Calculated results with some random noise added

- baddeleyite-type hafnium oxide, complex formed by Sr incorporated on the Hf sublattice and In incorporated on the Hf sublattice: approximate HSE06 (remark: the host may rearrange around In_Hf–Sr_Hf(-1); the host may rearrange around Sr_Hf(0)) pairing energy (energy released on pairing) for In_Hf′ + Sr_Hf^{×} ⇌ (In_Hf-Sr_Hf)′ 0.59 eV